Surrogate-model predictions for possibly hypothetical materials:

When Ga1 Sr8 Ta7 (space group Fm-3m) is calculated with ML-r2SCAN+rVV10, the predicted band-gap energy is 0.00 eV.
We ran ML-DFT-r2SCAN on Al1 Au2 Ba1 (space group Pnma) and found that its predicted band-gap energy is 0.00 eV.